According to ML-DFT-r2SCAN, an amorphous SiO2–HfO2 dielectric stack incorporating a layer of B–Bi–O with cation fractions of 50% B and 50% Bi (remark: a learned potential made the glass; this method failed a lab check; the HfO2 is largely crystalline) has a threshold shift of -0.603 V. According to ML-DFT-r2SCAN, SiO2/HfO2 (amorphous, oxide dipole layer with Mg/Li = 50/50, Mg + Li dose: 3.6×10¹⁴ atoms/cm²) (remark: a learned potential made the glass; this method failed a lab check; the HfO2 is largely crystalline) has a threshold shift of -0.648 V. At the ML-DFT-r2SCAN level, an amorphous SiO2–HfO2 dielectric stack incorporating a layer of Pm–V–O with cation fractions of 75% Pm and 25% V (remark: a learned potential made the glass; this method failed a lab check; the HfO2 is largely crystalline) shows a threshold shift of -0.419 V. According to ML-DFT-r2SCAN, an amorphous SiO2–HfO2 dielectric stack incorporating a layer of Ge–Ba–O with cation fractions of 75% Ge and 25% Ba (remark: a learned potential made the glass; this method failed a lab check; the HfO2 is largely crystalline) has a threshold shift of -0.517 V. According to ML-DFT-r2SCAN, an amorphous SiO2–HfO2 dielectric stack incorporating a layer of Eu–Mg–O with cation fractions of 75% Eu and 25% Mg (remark: a learned potential made the glass; this method failed a lab check; the HfO2 is largely crystalline) has a threshold shift of -0.402 V. At the ML-DFT-r2SCAN level, a-SiO2/GeO_x/a-HfO2 (remark: a learned potential made the glass; this method failed a lab check; the HfO2 is largely crystalline) shows a threshold shift of -0.060 V. At the ML-DFT-r2SCAN level, amorphous SiO2/HfO2 with an oxide layer of 75% Na and 25% Mg (remark: a learned potential made the glass; this method failed a lab check; the HfO2 is largely crystalline) shows a threshold shift of -1.325 V. At the ML-DFT-r2SCAN level, amorphous SiO2/HfO2 with an oxide layer of 75% Ho and 25% U (remark: a learned potential made the glass; this method failed a lab check; the HfO2 is largely crystalline) shows a threshold shift of -0.231 V. According to ML-DFT-r2SCAN, an amorphous SiO2–HfO2 dielectric stack incorporating a layer of Ac–Dy–O with cation fractions of 75% Ac and 25% Dy (remark: a learned potential made the glass; this method failed a lab check; the HfO2 is largely crystalline) has a threshold shift of -0.550 V. According to ML-DFT-r2SCAN, amorphous SiO2/HfO2 with an oxide layer of 75% Ho and 25% Ba (remark: a learned potential made the glass; this method failed a lab check; the HfO2 is largely crystalline) has a threshold shift of -0.663 V. At the ML-DFT-r2SCAN level, an amorphous SiO2–HfO2 dielectric stack incorporating a layer of Gd–Ga–O with cation fractions of 50% Gd and 50% Ga (remark: a learned potential made the glass; this method failed a lab check; the HfO2 is largely crystalline) shows a threshold shift of -0.210 V. At the ML-DFT-r2SCAN level, an amorphous SiO2–HfO2 dielectric stack incorporating a layer of Cs–Lu–O with cation fractions of 75% Cs and 25% Lu (remark: a learned potential made the glass; this method failed a lab check; the HfO2 is largely crystalline) shows a threshold shift of -1.739 V. According to ML-DFT-r2SCAN, amorphous SiO2/HfO2 with an oxide layer of 75% V and 25% P (remark: a learned potential made the glass; this method failed a lab check; the HfO2 is largely crystalline) has a threshold shift of -0.303 V. At the ML-DFT-r2SCAN level, an amorphous SiO2–HfO2 dielectric stack incorporating a layer of Rb–Gd–O with cation fractions of 75% Rb and 25% Gd (remark: a learned potential made the glass; this method failed a lab check; the HfO2 is largely crystalline) shows a threshold shift of -1.721 V. According to ML-DFT-r2SCAN, an amorphous SiO2–HfO2 dielectric stack incorporating a layer of Ag–Ta–O with cation fractions of 50% Ag and 50% Ta (remark: a learned potential made the glass; this method failed a lab check; the HfO2 is largely crystalline) has a threshold shift of -0.670 V. At the ML-DFT-r2SCAN level, an amorphous SiO2–HfO2 dielectric stack incorporating a layer of Ca–Pr–O with cation fractions of 50% Ca and 50% Pr (remark: a learned potential made the glass; this method failed a lab check; the HfO2 is largely crystalline) shows a threshold shift of -0.777 V. At the ML-DFT-r2SCAN level, an amorphous SiO2–HfO2 dielectric stack incorporating a layer of Ga–Pb–O with cation fractions of 50% Ga and 50% Pb (remark: a learned potential made the glass; this method failed a lab check; the HfO2 is largely crystalline) shows a threshold shift of -0.560 V. At the ML-DFT-r2SCAN level, amorphous SiO2/HfO2 with an oxide layer of Gd, at 10.9×10¹⁴ cations/cm² (remark: a learned potential made the glass; this method failed a lab check; the HfO2 is largely crystalline) shows a threshold shift of -0.446 V. At the ML-DFT-r2SCAN level, an amorphous SiO2–HfO2 dielectric stack incorporating a layer of Sn–Te–O with cation fractions of 50% Sn and 50% Te (remark: a learned potential made the glass; this method failed a lab check; the HfO2 is largely crystalline) shows a threshold shift of -0.415 V. According to ML-DFT-r2SCAN, an amorphous SiO2–HfO2 dielectric stack incorporating a layer of La–Zr–O with cation fractions of 50% La and 50% Zr (remark: a learned potential made the glass; this method failed a lab check; the HfO2 is largely crystalline) has a threshold shift of -0.400 V. According to ML-DFT-r2SCAN, an amorphous SiO2–HfO2 dielectric stack incorporating a layer of Ga–Tc–O with cation fractions of 50% Ga and 50% Tc (remark: a learned potential made the glass; this method failed a lab check; the HfO2 is largely crystalline) has a threshold shift of -0.064 V. At the ML-DFT-r2SCAN level, an amorphous SiO2–HfO2 dielectric stack incorporating a layer of Ba–Yb–O with cation fractions of 50% Ba and 50% Yb (remark: a learned potential made the glass; this method failed a lab check; the HfO2 is largely crystalline) shows a threshold shift of -0.917 V. According to ML-DFT-r2SCAN, an amorphous SiO2–HfO2 dielectric stack incorporating a layer of Ta–Ag–O with cation fractions of 75% Ta and 25% Ag (remark: a learned potential made the glass; this method failed a lab check; the HfO2 is largely crystalline) has a threshold shift of -0.496 V. According to ML-DFT-r2SCAN, an amorphous SiO2–HfO2 dielectric stack incorporating a layer of Ge–Pb–O with cation fractions of 50% Ge and 50% Pb (remark: a learned potential made the glass; this method failed a lab check; the HfO2 is largely crystalline) has a threshold shift of -0.610 V. At the ML-DFT-r2SCAN level, an amorphous SiO2–HfO2 dielectric stack incorporating a layer of Dy–Ti–O with cation fractions of 50% Dy and 50% Ti (remark: a learned potential made the glass; this method failed a lab check; the HfO2 is largely crystalline) shows a threshold shift of -0.193 V. At the ML-DFT-r2SCAN level, an amorphous SiO2–HfO2 dielectric stack incorporating a layer of Ga–Y–O with cation fractions of 50% Ga and 50% Y (remark: a learned potential made the glass; this method failed a lab check; the HfO2 is largely crystalline) shows a threshold shift of -0.173 V. At the ML-DFT-r2SCAN level, amorphous SiO2/HfO2 with an oxide layer of 75% In and 25% B (remark: a learned potential made the glass; this method failed a lab check; the HfO2 is largely crystalline) shows a threshold shift of -0.133 V. At the ML-DFT-r2SCAN level, SiO2/HfO2 (amorphous, oxide dipole layer with Po/Tm = 50/50, Po + Tm dose: 10.9×10¹⁴ atoms/cm²) (remark: a learned potential made the glass; this method failed a lab check; the HfO2 is largely crystalline) shows a threshold shift of -0.720 V. At the ML-DFT-r2SCAN level, an amorphous SiO2–HfO2 dielectric stack incorporating a layer of Cs–Zr–O with cation fractions of 75% Cs and 25% Zr (remark: a learned potential made the glass; this method failed a lab check; the HfO2 is largely crystalline) shows a threshold shift of -1.700 V. At the ML-DFT-r2SCAN level, an amorphous SiO2–HfO2 dielectric stack incorporating a layer of Ac–Sm–O with cation fractions of 50% Ac and 50% Sm (remark: a learned potential made the glass; this method failed a lab check; the HfO2 is largely crystalline) shows a threshold shift of -0.558 V. According to ML-DFT-r2SCAN, SiO2/HfO2 (amorphous, oxide dipole layer with Nd/La = 50/50, Nd + La dose: 3.6×10¹⁴ atoms/cm²) (remark: a learned potential made the glass; this method failed a lab check; the HfO2 is largely crystalline) has a threshold shift of -0.621 V.